Within ML-r2SCAN, Zn2Al2Se5 in Cmc21 is found to have an incompressibility of 44.9 GPa. Within ML-HSE06+SOC, the AlxGa1−xP (x = 0.8125)/InxGa1−xP (x = 0.5) interface grown on AlAs0.9375Sb0.0625(110) (remark: this method failed a lab check) is found to have a CBO (second layer − the first layer) of 0.20 eV. Within ML-PBEsol, Sc3Si5 in Fdd2, #43 is found to have a room-temperature resistivity of 40.2 micro-ohm cm. WFe4Pt in F-43m, #216 was studied in ML-r2SCAN, where its ω_p equals 3.35 eV. glassy 74WO3–26SiO2 (mol%) was studied in ML-r2SCAN (remark: a learned potential made the glass), where its static relative permittivity ε_r equals 8.7. CaZrAuZn in Amm2, #38 was studied in ML-r2SCAN, where its ω_p equals 2.99 eV. Ti3InN(111) [Pm-3m] on top of InGaP2(100) [P-4m2] [zincblende (110)] was studied in ML-r²SCAN+rVV10 (remark: this method failed a lab check), where its work of separation per unit area equals 2.66 J m⁻². glassy Ge11Te46Se43 was studied in ML-r²SCAN+rVV10 (remark: a learned potential made the glass), where its density equals 5.00 g cm⁻³. Within ML-r²SCAN+rVV10 with HSE06 band edges, hafnium tritelluride (001) [P21/m] deposited on cesium hexachloroplatinate (110) [Fm-3m] (remark: this method failed a lab check) is found to have a Schottky barrier height for electrons of 0.61 eV. Within ML-r²SCAN with HSE06's shift, amorphous Zr96Y4 oxide (remark: a learned potential made the glass; this method failed a lab check) is found to have a predicted Tauc bandgap E_g of 5.06 eV. Li2Mg3Ru in R-3m, #166 was studied in ML-r2SCAN, where its predicted bandgap energy equals 0.00 eV. VPd6Ag in P4/mmm, #123 was studied in ML-r2SCAN, where its incompressibility equals 173 GPa. amorphous Zr87Hf8Ba5 oxide was studied in ML-r²SCAN+rVV10 (remark: a learned potential made the glass), where its modulus of elasticity in tension equals 131 GPa. In0.4375Ga0.5625As/Cd0.0625Mg0.9375S0.8125Se0.1875 on Zn0.875Cd0.125Se(001) was studied in ML-HSE06+SOC (remark: this method failed a lab check), where its VBO (first layer − the second layer) equals 2.26 eV. Within ML-r2SCAN, a neutral vacancy on the N sublattice in Ti11Mo5N15 in P3m1, #156 (N-rich regime) is found to have an E_f of 0.84 eV. La4MgGe3 in I4/mmm was studied in ML-r2SCAN, where its rigidity modulus equals 31.3 GPa. Cu5TiAg7 in P2/m, #10 was studied in ML-r2SCAN, where its predicted bandgap energy equals 0.00 eV. Within ML-r2SCAN, the (110) surface of RaSc2O4 in Pnma is found to have an ionisation energy of 4.42 eV. Within ML-r²SCAN with HSE06's shift, glassy 62SnO2–38WO3 (mol%) (remark: a learned potential made the glass; this method failed a lab check) is found to have a predicted Tauc bandgap E_g of 3.64 eV. a-Y2O3 deposited on indium antimonide was studied in ML-r²SCAN with hybrid band edges (remark: a learned potential made the glass; this method failed a lab check), where its CBO (barrier for electrons) equals 2.93 eV. PuOI in P4/nmm, #129 was studied in ML-r²SCAN+rVV10, where its hole mass equals 14.8 m0. Within ML-r2SCAN, a (0001)-oriented Ra surface in P63/mmc, #194 is found to have a surface energy per unit area of 0.26 J m⁻². Within ML-r2SCAN, a neutral O vacancy in MgLu2O4 in Pnma (O-rich) is found to have an E_f of 6.64 eV. Within ML-r2SCAN, Zr2Co3Ge in P63/mmc, #194 is found to have a predicted bandgap energy of 0.00 eV.